Q: What does ML-r²SCAN give for BaPdCuAl₂ (No. 129)?
A: The reflectance at 550 nm is 66 %.

Task: estimate the ML-r²SCAN result for Ta₂MoCN₂ (No. 156).
Answer: reflectance at 550 nm 47 %

Task: estimate the ML-r²SCAN result for In₄AuSbO (No. 63).
Answer: reflectance at 550 nm 62 %

Q: What does ML-r²SCAN give for ZrHfCS (No. 187)?
A: The reflectance at 550 nm is 46 %.

Task: estimate the ML-r²SCAN result for Y₅RhC₅ (No. 10).
Answer: reflectance at 550 nm 39 %

Q: What does ML-r²SCAN give for Au₂Cu₅Zn₁₂ (No. 166)?
A: The reflectance at 550 nm is 73 %.

Task: estimate the ML-r²SCAN result for YInZnGe2 (I-4m2).
Answer: reflectance at 550 nm 57 %

Task: estimate the ML-r²SCAN result for Zr₂CaAuO (No. 123).
Answer: reflectance at 550 nm 53 %

Task: estimate the ML-r²SCAN result for La₄Ti₆Sn₂Ru₃Rh₅ (No. 11).
Answer: reflectance at 550 nm 52 %

Q: What does ML-r²SCAN give for TaNi₂Au (No. 119)?
A: The reflectance at 550 nm is 55 %.

Q: What does ML-r²SCAN give for Ca₃Si₅ (No. 43)?
A: The reflectance at 550 nm is 44 %.

Task: estimate the ML-r²SCAN result for Ag₃Si₁₂Tl (No. 123).
Answer: reflectance at 550 nm 48 %

Task: estimate the ML-r²SCAN result for Gd8Zr5Te15As2 (C2).
Answer: reflectance at 550 nm 33 %

Q: What does ML-r²SCAN give for MnAl₃ (No. 139)?
A: The reflectance at 550 nm is 61 %.

Q: What does ML-r²SCAN give for Co6IrPd (P21/c)?
A: The reflectance at 550 nm is 64 %.

Q: What does ML-r²SCAN give for Ir₂Ga₂Al₇ (No. 12)?
A: The reflectance at 550 nm is 56 %.

Q: What does ML-r²SCAN give for NbIrSi₂ (No. 227)?
A: The reflectance at 550 nm is 49 %.

Task: estimate the ML-r²SCAN result for TaVGa₄Sn₂ (No. 119).
Answer: reflectance at 550 nm 57 %

Q: What does ML-r²SCAN give for Y₄Cu₂AgIn (No. 166)?
A: The reflectance at 550 nm is 42 %.

Q: What does ML-r²SCAN give for Ca₂YNiPd (No. 156)?
A: The reflectance at 550 nm is 54 %.

Task: estimate the ML-r²SCAN result for Ca₆In₃PRh₃ (No. 63).
Answer: reflectance at 550 nm 50 %

Q: What does ML-r²SCAN give for La₂Co₃Ge₅ (No. 72)?
A: The reflectance at 550 nm is 45 %.

Task: estimate the ML-r2SCAN+rVV10 result for TiRu₂P₃ (No. 166).
Answer: reflectance at 550 nm 50 %

Task: estimate the ML-r²SCAN result for Li₁₃Ca₃SiNi₅ (No. 139).
Answer: reflectance at 550 nm 55 %

Task: estimate the ML-r²SCAN result for Mg₃P (No. 185).
Answer: reflectance at 550 nm 54 %

Q: What does ML-r²SCAN give for Ba14Sr9Zn3Ga2Pd (P4mm)?
A: The reflectance at 550 nm is 55 %.

Task: estimate the ML-r²SCAN result for Ba2CaCu9 (R-3m).
Answer: reflectance at 550 nm 55 %

Q: What does ML-r²SCAN give for Sc₂ZrMgB (No. 123)?
A: The reflectance at 550 nm is 49 %.

Q: What does ML-r²SCAN give for Ba₄Ga₃ScO₁₂ (No. 229)?
A: The reflectance at 550 nm is 5 %.

Q: What does ML-r²SCAN give for BaSrBiMgO₆ (No. 216)?
A: The reflectance at 550 nm is 6 %.

Task: estimate the ML-r²SCAN result for La4AgZn3 (P4/mmm).
Answer: reflectance at 550 nm 60 %

Task: estimate the ML-r²SCAN result for NbIr₃Al₂ (No. 123).
Answer: reflectance at 550 nm 50 %